Output of a DFT surrogate for known or invented materials (not first-principles results):

- InGeF3 (space group Cm): ML-r²SCAN+rVV10 shear modulus 6.9 GPa